Machine-learning estimates, not calculations

| Crystal | Theory | Remark | Result |
|---|---|---|---|
| Ta(110)–CoSi2(110) (fluorite type) interface | ML-predicted r2SCAN+rVV10 | this method has passed no lab check, and failed one on pairs that react | interface separation energy 4.44 J m⁻² |
| Co(111) [Fm-3m]/HfB12(111) [Fm-3m] interface | ML-predicted r2SCAN+rVV10 | - | work of separation per unit area 5.59 J m⁻² |
| Pm-3m TiIr3(100) on I41/amd YSi2(001) | ML-predicted r2SCAN+rVV10 | - | work of separation per unit area 6.69 J m⁻² |
| ZrRu(111) [Pm-3m]/V(110) [Im-3m] interface | ML-predicted r2SCAN+rVV10 | - | work of separation per unit area 4.82 J m⁻² |
| Ba2OTe(001) [P4/nmm]/RbGeI3(100) [Pm-3m] interface | ML-predicted r2SCAN+rVV10 | - | work of separation per unit area 0.3 J m⁻² |
| Pd(001)–VSi-terminated V3Si(001) (A15 type) interface | ML-predicted r2SCAN+rVV10 | this method has passed no lab check, and failed one on pairs that react | interface separation energy 4.64 J m⁻² |
| P4/mmm NbIr(100) on P42/mbc PdSe(001) | ML-predicted r2SCAN+rVV10 | this method failed a lab check: work of separation | work of separation per unit area 3.79 J m⁻² |
| P6/mmm VB2(10-11) on Fd-3m NdMg2(111) | ML-predicted r2SCAN+rVV10 | - | work of separation per unit area 2.78 J m⁻² |
| CdSe(11-20) [P63mc]/PbTe(100) [Fm-3m] interface | ML-predicted r2SCAN+rVV10 | - | work of separation per unit area 0.29 J m⁻² |
| Ba2ZnN2(101) [I4/mmm]/ZnSe(110) [F-43m] interface | ML-predicted r2SCAN+rVV10 | - | work of separation per unit area 0.42 J m⁻² |
| Pbcn Mo2C(101) on Pnma Rb2ZnCl4(001) | ML-predicted r2SCAN+rVV10 | this method failed a lab check: work of separation | work of separation per unit area 0.76 J m⁻² |
| PtGe(001) [Pnma]/V2AlC(0001) [P63/mmc] interface | ML-predicted r2SCAN+rVV10 | - | work of separation per unit area 3.73 J m⁻² |
| SrGeTeO6(11-20) [P312]/InGaN2(100) [Pmc21] [wurtzite (11-20)] interface | ML-predicted r2SCAN+rVV10 | - | work of separation per unit area 1.65 J m⁻² |
| Cu2CdGeS4(010) [Pmn21]/SbI3(0001) [R-3] interface | ML-predicted r2SCAN+rVV10 | - | work of separation per unit area 0.25 J m⁻² |
| Pt(110) [Fm-3m]/CrSi2(10-10) [P6222] interface | ML-predicted r2SCAN+rVV10 | this method failed a lab check: work of separation | work of separation per unit area 5.14 J m⁻² |
| Fd-3m NdPt2(110) on Pm-3m PrCd(110) | ML-predicted r2SCAN+rVV10 | - | work of separation per unit area 2.9 J m⁻² |
| Fe(110)–Ta2C(01−12) (anti-CdI2 type) interface | ML-predicted r2SCAN+rVV10 | this method has passed no lab check, and failed one on pairs that react | interface separation energy 4.23 J m⁻² |
| CoGe(110) [C2/m]/Ba2ZnN2(101) [I4/mmm] interface | ML-predicted r2SCAN+rVV10 | this method failed a lab check: work of separation | work of separation per unit area 1.31 J m⁻² |
| Si3N4(0001) [P63/m]/SrMg2As2(0001) [P-3m1] interface | ML-predicted r2SCAN+rVV10 | - | work of separation per unit area 2.52 J m⁻² |
| Pnma SrZrO3(010) on Fd-3m CoAl2O4(100) | ML-predicted r2SCAN+rVV10 | - | work of separation per unit area 2.34 J m⁻² |
| Pm-3m YPt3(111) on Pbcn W2C(010) | ML-predicted r2SCAN+rVV10 | - | work of separation per unit area 4.4 J m⁻² |
| NiAs(10-10) [P63/mmc]/InBO3(10-11) [R-3c] interface | ML-predicted r2SCAN+rVV10 | this method failed a lab check: work of separation | work of separation per unit area 0.69 J m⁻² |
| Sr(10-10) [P63/mmc]/SrCuAs(0001) [P63/mmc] interface | ML-predicted r2SCAN+rVV10 | this method failed a lab check: work of separation | work of separation per unit area 1.25 J m⁻² |
| Ru(10-10) [P63/mmc]/RbPrSe2(0001) [R-3m] interface | ML-predicted r2SCAN+rVV10 | this method failed a lab check: work of separation | work of separation per unit area 0.62 J m⁻² |
| MgAg(110) [Pm-3m]/NbN(10-10) [P-6m2] interface | ML-predicted r2SCAN+rVV10 | - | work of separation per unit area 1.86 J m⁻² |
| HfO2(111) [P21/c]/InNbO4(010) [P2/c] interface | ML-predicted r2SCAN+rVV10 | - | work of separation per unit area 1.38 J m⁻² |
| KLaS2(10-14) [R-3m]/CuGaS2(101) [I-42d] interface | ML-predicted r2SCAN+rVV10 | - | work of separation per unit area 0.62 J m⁻² |
| InF3(10-14) [R-3c]/Ca2Si(011) [Pnma] interface | ML-predicted r2SCAN+rVV10 | - | work of separation per unit area 3.2 J m⁻² |
| Ti(0001)–RuO2(100) (rutile type) interface | ML-predicted r2SCAN+rVV10 | this method has passed no lab check, and failed one on pairs that react | interface separation energy 7.75 J m⁻² |
| B13C2(0001) [R-3m]/PaAs(100) [Fm-3m] interface | ML-predicted r2SCAN+rVV10 | - | work of separation per unit area 2.41 J m⁻² |
| Nb6C5(11-1) [C2/m]/Mo2C(101) [Pbcn] interface | ML-predicted r2SCAN+rVV10 | - | work of separation per unit area 4.18 J m⁻² |
| ThRh3(111) [Pm-3m]/TaS2(0001) [P63/mmc] interface | ML-predicted r2SCAN+rVV10 | - | work of separation per unit area 2.38 J m⁻² |